C₁₄H₁₈CuIPt₄S₂ (space group C2/c, #15) by ML-r2SCAN+rVV10 → formation energy -0.08 eV per atom
C₆H₁₄N₈O₂ (space group C2/c, #15) by ML-r2SCAN+rVV10 → formation energy -0.24 eV per atom